* trigonal La2Y2SeO8 in P3: ML-HSE06 estimated band-gap energy 4.32 eV
* ZrTe2S6 in C2/m: ML-HSE06 estimated band-gap energy 1.39 eV
* CaLaCrTiO6 in Pc: ML-HSE06 estimated band-gap energy 3.67 eV
* cubic Fr2NaInF6 in Fm-3m: ML-HSE06 estimated band-gap energy 7.37 eV
* tetragonal Li4Ba6Zn2AsF17 in P4/mmm: ML-HSE06 estimated band-gap energy 2.46 eV
* monoclinic Li3CrV2Se6 in C2/m: ML-HSE06 estimated band-gap energy 0.84 eV
* tetragonal PuOF in P4/nmm: ML-HSE06 estimated band-gap energy 2.76 eV
* Li5IrO6 in C2/m: ML-HSE06 estimated band-gap energy 0.39 eV
* Al2GeTe in I-42d: ML-evGW0 estimated band-gap energy 1.95 eV
* tetragonal Tb4InSi2Se5 in I4/mmm: ML-HSE06 (remark: 4f levels left out) estimated band-gap energy 0.00 eV
* TmPt3Si2 in C2/m: ML-HSE06 (remark: 4f levels left out) estimated band-gap energy 0.00 eV
* triclinic C20H20S2 in P-1: ML-HSE06 estimated band-gap energy 3.50 eV
* tetragonal MgAlO4 in I41md: ML-HSE06 estimated band-gap energy 2.19 eV
* monoclinic Be2H3AuCl3 in C2/m: ML-HSE06 estimated band-gap energy 3.33 eV
* monoclinic TiIn2Sb5Pd20 in C2/m: ML-HSE06 estimated band-gap energy 0.00 eV
* triclinic V8SiGeS16 in P-1: ML-HSE06 estimated band-gap energy 1.00 eV
* monoclinic Ag3Sr2AsO6 in C2/c: ML-GW (G₀W₀@HSE06) estimated band-gap energy 2.95 eV
* trigonal MnSnF6 in P312: ML-HSE06 estimated band-gap energy 4.06 eV
* Zn3In3Ga3Ge2W2O22 in Pm: ML-HSE06 estimated band-gap energy 3.45 eV
* rhombohedral PdIrTe6 in R-3: ML-HSE06 estimated band-gap energy 0.00 eV
* Au2SnGaSb4 in I-42m: ML-HSE06 estimated band-gap energy 0.00 eV
* FrPbCl3 in P63/mmc: ML-HSE06 estimated band-gap energy 3.76 eV
* orthorhombic NbWO4 in Cmmm: ML-HSE06 estimated band-gap energy 0.16 eV
* Na2Mo2O7 in Cmce: ML-HSE06 estimated band-gap energy 4.87 eV
* monoclinic AgPt2S4 in P2/m: ML-GW (G₀W₀@r²SCAN) estimated band-gap energy 0.89 eV
* monoclinic CsLa5Be2Hg6Te16 in C2/m: ML-HSE06 estimated band-gap energy 1.55 eV
* tetragonal CsLuO2 in P-4n2: ML-GW (G₀W₀@r²SCAN) estimated band-gap energy 5.11 eV
* monoclinic Sc3CdGe2I2O8 in C2/m: ML-HSE06 estimated band-gap energy 1.36 eV
* tetragonal Cs2CoF4 in I4/mmm: ML-HSE06 estimated band-gap energy 5.05 eV
* tetragonal In6AsP5 in I4/mmm: ML-DD-r²SCANH with spin-orbit coupling estimated band-gap energy 0.38 eV
* triclinic Sc(NH3)Br3 in P-1: ML-HSE06 estimated band-gap energy 4.30 eV
* monoclinic Tl2GeF5 in C2/m: ML-HSE06 estimated band-gap energy 4.53 eV